Compound & Symmetry & Functional & Remark & κ$_{min}$ [W/(m·K)] \\
\hline
Ti6Co7Ir16 & I4/mmm & ML-r²SCAN & probably metallic, and in good metals electrons carry most of the heat & 1.07 \\
Ti$_{6}$LaZn$_{2}$ & P$\bar{6}$2m, No. 189 & ML-r²SCAN & probably metallic, and in good metals electrons carry most of the heat & 0.809 \\
Sc2Ta9SnAs2Pb5 & P3m1 & ML-r²SCAN & probably metallic, and in good metals electrons carry most of the heat & 0.608 \\
SnSO & Pnma & ML-r2SCAN+rVV10 & - & 0.639 \\
GaCuPb & P6$_{3}$mc, No. 186 & ML-r²SCAN & probably metallic, and in good metals electrons carry most of the heat & 0.445 \\
Ti$_{6}$SnBi$_{2}$ & P$\bar{6}$2m, No. 189 & ML-r²SCAN & probably metallic, and in good metals electrons carry most of the heat & 0.689 \\
Cu(NH$_{3}$)$_{2}$Br & C2/c, No. 15 & ML-r²SCAN & - & 0.670 \\
Ca4OBr6 & P63mc & ML-r2SCAN+rVV10 & - & 0.530 \\
Rb$_{8}$In$_{3}$H$_{12}$F$_{3}$ & P3, No. 143 & ML-r²SCAN & - & 0.415 \\
Mn$_{5}$Cu$_{3}$ & R$\bar{3}$m, No. 166 & ML-r²SCAN & probably metallic, and in good metals electrons carry most of the heat & 0.99 \\
SnPb$_{2}$S$_{4}$ & Pnma, No. 62 & ML-r²SCAN & - & 0.360 \\
Ac$_{3}$LaO & Cmcm, No. 63 & ML-r²SCAN & probably metallic, and in good metals electrons carry most of the heat & 0.319 \\